Compound; Symmetry; System; Functional; Remark; Result
Li₃La₄Sm₃Y₄Rh₂; No. 1; -; ML-r²SCAN; -; K0 33.6 GPa
orthorhombic perovskite-structured NaTaO₃(120)/Rh(001) interface; -; -; ML-r2SCAN+rVV10 with HSE06 band edges; -; n-type barrier height 0.75 eV
TbGdZr2Co3Ru3; C2/m; -; ML-r²SCAN; -; formation energy -0.30 eV atom⁻¹
Au₅CdB; No. 63; -; ML-r²SCAN; -; K0 126 GPa
amorphous H37Si23Sc15N25 at 2.296 g/cm³; -; -; ML-r2SCAN+rVV10; a learned potential made the glass; per-atom formation energy -0.77 eV atom⁻¹
CuAlSi2P4; I-4; (100) surface, from the bulk band edges; ML-r²SCAN; -; ionization potential 5.43 eV
BaHfₓTi₁₋ₓO₃ (x = 0.5)/NaTaO₃ heterojunction grown on Sr₀.₅Pb₀.₅HfO₃(001); -; -; an ML model of a dielectric-dependent hybrid + SOC; this method failed a lab check; valence band discontinuity ΔEv (positive if higher in BaHf₀.₅Ti₀.₅O₃) -0.07 eV
Fe4Mo; I4/m; -; ML-r²SCAN; -; shear modulus 80 GPa
amorphous silicon magnesium calcium oxynitride (Si₀.₆Mg₀.₃₃Ca₀.₀₇O₁.₃₂₈N₀.₁₈₁); -; -; ML-r2SCAN+rVV10; a learned potential made the glass; per-atom formation energy -2.77 eV atom⁻¹
Hf₁₂NiPt₂C₆; No. 82; -; ML-r²SCAN; -; electron-phonon resistivity at 300 K 92 micro-ohm cm
NaGaGeO₄; No. 82; Hᵢ center; an ML model of the study of a defect (r2SCAN, against HSE06's band edges, with one trapped carrier's self-interaction removed); further charges may be stable; defect formation energy at mid-gap under the most favorable growth conditions 0.21 eV
Tl₂MoSe₄; No. 14; Se_{Mo} center; ML-r2SCAN+rVV10 with HSE06 band edges; further charges may be stable; ε(+/0) − Ev 0.32 eV
C₉H₁₂LiNO₃; No. 2; -; ML-r2SCANh; -; static dielectric constant 3.74
Ca₃Sn₂; No. 96; -; ML-r²SCAN; -; high-frequency dielectric constant 20.5
Li21Cu8Ni32Au3; Pm; -; ML-r²SCAN; -; K0 103 GPa
C7Sn7FO5U; P-1; -; ML-r2SCAN+rVV10; -; formation energy -0.89 eV atom⁻¹
MgS₁₋ₓSeₓ (x = 0.5625)/AlₓGa₁₋ₓAs (x = 0.375) heterojunction grown on GaAs(001); -; -; ML-HSE06 + SOC; this method failed a lab check; conduction band discontinuity ΔEc (positive if higher in Al₀.₃₇₅Ga₀.₆₂₅As) -0.04 eV
NaNbO2F2; Pbcm; -; ML-r2SCANh; without LO-TO splitting; highest optical phonon frequency at Γ 917 cm^-1
Mn₄SiO₄(TeO₃)Cl₂ (100) surface; No. 11; -; ML-r2SCAN+U; -; surface formation energy 0.45 J m-2
MgFe₂Co₄Be; No. 123; -; ML-r²SCAN; -; intraband plasma frequency 5.02 eV
Y₅Si₂; No. 72; -; ML-r²SCAN; -; estimated band-gap energy 0.00 eV
CsKC₂; No. 62; -; ML-r2SCAN and PBEsol+U; -; high-frequency dielectric constant 2.92
P6/mmm LaGa2(10-12) on Cmcm TlI(010); -; -; ML-r2SCAN+rVV10; this method failed a lab check; ideal work of separation (W_sep) 0.99 J m-2
Ba₂₀Pb₉Si₃O₄₄ (100) surface; No. 1; -; ML-r²SCAN; -; surface formation energy 0.70 J m-2